Estimated by a model fitted to DFT

4H-silicon carbide in P6_3mc, defect pair of C-site Au and Si-site Al | estimated HSE06 (remark: shallow levels aren't counted) | (1+/0) donor level above the valence band: 0.65 eV
monoclinic ZrO2 in P21/c, Y on Zr's site next to interstitial K | estimated HSE06 | association energy for E_F at the CBM (energy released on pairing): 0.16 eV
diamond-cubic Ge in Fd-3m, As on Ge's site next to Ca on Ge's site | ML-estimated HSE06 | association energy for neutral defects (energy released on pairing): 1.4 eV
TiSi2 (titanium disilicide) in Fddd, vacancy-mediated N diffusion on the Si sublattice, C54 | estimated r2SCAN | migration barrier: 1.2 eV